Surrogate-model predictions

Formula  Method  Remark  Work of separation W_sep [J m⁻²]
Mg(0001) on top of TiSi(210)  ML-predicted r2SCAN+rVV10  this method has passed no lab check, and failed one on pairs that react  1.65
R32 Ni3S2(01-12)/P31c Si3N4(10-10) junction  ML-predicted r2SCAN+rVV10  this method failed a lab check: work of separation  2.47
Pm-3n V3Ge(100)/Pnma Pt2Ge3(201) junction  ML-predicted r2SCAN+rVV10  -  3.33
R-3m Pt2Te3(0001) on Fd-3m C(110)  ML-predicted r2SCAN+rVV10  this method failed a lab check: work of separation  1.63
Fm-3m Ca(111)/P63/mmc WSe2(0001) junction  ML-predicted r2SCAN+rVV10  this method failed a lab check: work of separation  1.01
P63/mcm Hf5Si3(10-10)/P63mc Ru7B3(11-20) junction  ML-predicted r2SCAN+rVV10  -  5.46
P63/mmc Tb(10-10)/Fm-3m ThN(100) junction  ML-predicted r2SCAN+rVV10  -  2.08
Fm-3m Al(111) on P-3m1 CaI2(0001)  ML-predicted r2SCAN+rVV10  this method failed a lab check: work of separation  0.21
I4/mmm WSi2(101)/P63/mmc SrCuAs(0001) junction  ML-predicted r2SCAN+rVV10  this method failed a lab check: work of separation  1.23
I4/mcm TiSb2(101)/P63/m Nb3Te4(10-10) junction  ML-predicted r2SCAN+rVV10  -  1.28
R3m KNO3(11-20)/Fddd RuAl2(001) junction  ML-predicted r2SCAN+rVV10  -  0.75
Pm-3m BaMoO3(100)/Fm-3m Na2Se(110) junction  ML-predicted r2SCAN+rVV10  this method failed a lab check: work of separation  0.9
Pnnm CuSe2(001) on I41md TaAs(001)  ML-predicted r2SCAN+rVV10  -  3.01
P4/mmm CoPt(100)/Pmn21 Cu3PSe4(010) junction  ML-predicted r2SCAN+rVV10  this method failed a lab check: work of separation  2.19
Pm-3n Nb3Sn(110)/P63/mmc Ti2GaC(10-10) junction  ML-predicted r2SCAN+rVV10  -  3.51
Pm-3m Sc3InN(111)/Pm-3m YbIn(111) junction  ML-predicted r2SCAN+rVV10  -  2.41
P213 CoSi(100)/P43212 ZnP2(001) junction  ML-predicted r2SCAN+rVV10  this method failed a lab check: work of separation  1.49
R-3c InF3(01-12) on P21/c Mg3P2O8(011)  ML-predicted r2SCAN+rVV10  -  0.9
I-42d CuGaS2(110)/Pa-3 ZnSe2(110) junction  ML-predicted r2SCAN+rVV10  -  0.7
R-3m Y2C(0001) on F-43m GaN(110)  ML-predicted r2SCAN+rVV10  this method failed a lab check: work of separation  2.67
Zr(0001) on SrSnO3(001) (orthorhombic perovskite structure)  ML-predicted r2SCAN+rVV10  this method failed a lab check: a work of adhesion's change between two substrates  4.63
P-62m Pd2Si(10-10) on P-62m NaO(10-10)  ML-predicted r2SCAN+rVV10  this method failed a lab check: work of separation  1.32
Fd-3m ZnAl2O4(111)/R-3m GeSb2Te4(0001) junction  ML-predicted r2SCAN+rVV10  -  1.01
P42/mnm MoO2(101)/Fm-3m PbF2(111) junction  ML-predicted r2SCAN+rVV10  this method failed a lab check: work of separation  1.48